Estimates for ideal, clean interfaces

estimated r²SCAN+rVV10 run on Ca(001) on Zr-ended SrZrO3(101) (orthorhombic perovskite structure) (remark: this method failed a lab check: a work of adhesion's change between two substrates) finished: separation work = 1.11 J/m2
estimated r²SCAN+rVV10 run on Ca₃SnO(100) covered by ZrTe₂(0001) (remark: this method failed a lab check: work of separation) finished: ideal work of separation (W_sep) = 0.89 J/m2
estimated r²SCAN+rVV10 run on Al(110) covered by ScPt(111) finished: ideal work of separation (W_sep) = 3.4 J/m2
estimated r²SCAN+rVV10 run on Ama2 Sr2SnS4(010) on Fd-3m Gd2Ti2O7(110) finished: ideal work of separation (W_sep) = 1.02 J/m2
estimated r²SCAN+rVV10 run on V₃S(101) covered by PdCu₃(111) finished: ideal work of separation (W_sep) = 3.16 J/m2
estimated r²SCAN+rVV10 run on VB(010) covered by TaN(112̄0) [P6̄m2] finished: ideal work of separation (W_sep) = 5.21 J/m2
estimated r²SCAN+rVV10 run on ScPt₃(110) covered by PdCoO₂(011̄2) finished: ideal work of separation (W_sep) = 2.44 J/m2
estimated r²SCAN+rVV10 run on C2/m CuNbO3(021) on Fm-3m Li2Te(111) finished: ideal work of separation (W_sep) = 0.75 J/m2
estimated r²SCAN+rVV10 run on P63/mmc Ti(0001) on P63mc GaN(0001)B (remark: this method failed a lab check: work of separation) finished: ideal work of separation (W_sep) = 4.06 J/m2
estimated r²SCAN+rVV10 run on Ta(100) covered by Ti₅Si₄(100) finished: ideal work of separation (W_sep) = 4.21 J/m2
estimated r²SCAN+rVV10 run on RbHoS₂(0001) covered by SmRh(110) (remark: this method failed a lab check: work of separation) finished: ideal work of separation (W_sep) = 0.56 J/m2
estimated r²SCAN+rVV10 run on W₂B(001) covered by Zr₅Al₃C(101̄0) finished: ideal work of separation (W_sep) = 4.59 J/m2